Machine-learning estimates, not calculations

{"formula": "CdTe", "case": "interstitially diffusing Mn carrying total charge +2, zinc-blende", "xc": "ML-estimated HSE06", "migration barrier [eV]": 0.59}
{"formula": "ZrSiO4", "sg": "I41/amd", "case": "Cl_O–V_O complex with charge +1, zircon-type", "xc": "ML-estimated r2SCAN", "migration enthalpy [eV]": 4.1}